Estimates, from a fitted model

compound | ML-estimated highest phonon frequency [cm⁻¹]
Ag3SbTe3 is 173
K3SrO2 is 270
Ag3TeS3Cl is 372
MnIn2CuO6 is 653
MoCo2S6 is 475
ZnP1.92Ga0.08 is 460
ordered K0.5Li0.5Br is 216
EuInSi2O7 is 1051